Rough figures, taken from calculations and perturbed at random

| Crystal | Space group | Case | Method | Remark | Result |
|---|---|---|---|---|---|
| diamond cubic silicon | Fd-3m | Se_Si center | approximate HSE06 | - | double donor level (2+/1+) below Ec 1.02 eV |
| 4H-silicon carbide | - | Ca_i diffusion, doubly positive | approximate r2SCAN | - | migration barrier in the (0 0 1) plane 2.81 eV |
| cubic indium phosphide | F-43m | Be_In–C_P complex | approximate HSE06 | Be_In–C_P(+3) has rearranged away from the named sites | transition level (3+/1-) above Ev 0.03 eV |
| monoclinic HZO (HfZrO4) | Pc | Al_Zr–Ti_Hf complex, modeled as an ordered alloy | approximate HSE06 | the host may rearrange around Al_Zr–Ti_Hf(+1); the host may rearrange around Al_Zr–Ti_Hf(+2) | double donor level (2+/1+) above Ev -0.17 eV |